These calculated values have been blurred a little, so none is exact.

The approximate HSE06 transition level above valence band (+2/+1) for the (Ca_Ga–v_O) defect complex in monoclinic Ga2O3 is about 0.40 eV.
For a system consisting of the (Ge_Si–H_i) defect complex in alpha-quartz SiO2 (P3221), the approximate PBE0 transition level above valence band (+1/-1) is 5.29 eV.
The approximate r²SCAN result for the segregation energy (from the interior of In0.25Ga0.75N) of F_i at the In0.25Ga0.75N/GaN(0001) heterointerface (at a coverage of 0.95 × 10¹⁴ atoms cm⁻²) is about 0.0 eV.
The approximate r²SCAN number for the migration barrier (along [0 1 0]) of interstitial gallium (Ga_i) diffusion in orthorhombic YF3 (Pnma, 1+ charge state) is 0.98 eV.
We consider Zr on Al's site next to a vacancy of Al in wurtzite AlN (P63mc) (remark: v_Al can rearrange into a lower defect), for which the approximate HSE06 binding energy (positive if they attract) (between neutral defects) is 4.0 eV.
The entry for interfacial H_i in Si0.5Ge0.5/Si(001) (at a coverage of 1.69 × 10¹⁴ atoms cm⁻²) (remark: the alloy is an ordered stand-in) records the approximate r²SCAN segregation energy (from the interior of Si0.5Ge0.5) as -0.1 eV.
Property: binding energy (positive if they attract) (between neutral defects); system: the (Al_Zn–F_i) defect complex in InGaZnO4 (P2/m, modeled as an ordered alloy) (remark: F_i can rearrange into a lower defect); approximate HSE06 value: about 2.58 eV.
Using approximate HSE06, we find that the transition level above valence band (+1/0) for the (Al_Sc–Zr_Sc) defect complex in cubic Sc2O3 is about 5.19 eV.
Question: For Fe substituting for Al or Ga at the Al0.25Ga0.75N/GaN(0001) interface (at a coverage of 2.85 × 10¹⁴ atoms cm⁻²), what is the energy relative to the main interface site (in place of Ga, in the first atomic layer of GaN) in approximate HSE06? Answer: 0.04 eV.
The binding energy (positive if they attract) (N_O(-1) + N_O(-1) → N_O–N_O(-2)) for the (N_O–N_O) defect complex in hexagonal La2O3 (remark: a level of N_O–N_O may be missing), according to approximate HSE06, is -0.28 eV.
[approximate HSE06] The migration barrier (along [0 1 0]) for C migration by the interstitial mechanism in YF3 (Pnma, orthorhombic, charge +4) is about 2.3 eV.
In approximate r2SCAN+rVV10 with HSE06 band edges, the electron barrier associated with palladium(111) (Fm-3m)/lithium arsenide (0001) (P63/mmc) (remark: this method failed a lab check: a barrier's change between two metals on one substrate) is -0.22 eV.
System: the (C_B–O_N) defect complex in BN (F-43m); functional: approximate r²SCAN; binding energy (positive if they attract) (C_B(+1) + O_N(+1) → C_B–O_N(+2)): -1.7 eV.
In this work, the binding energy (positive if they attract) (As_Ge(-1) + Sb_Ge(+1) → As_Ge–Sb_Ge(0)) for As on Ge's site next to Sb on Ge's site in rutile GeO2 (P42/mnm) at the approximate HSE06 level is about 0.5 eV.
Result for the point defect W_Hf in ferroelectric orthorhombic HfO2, approximate HSE06 level, metastable transition level above valence band (-2/-3): 5.34 eV.
Density functional theory with approximate r2SCAN with HSE06 band edges puts the electron barrier for the interface between rhodium silicide and aluminum arsenide (001) (remark: this method failed a lab check: a barrier's change between two contacts on one III–V crystal; this method failed a lab check: a barrier's change between two nitrides or other such compounds on Si or Ge) at 1.12 eV.
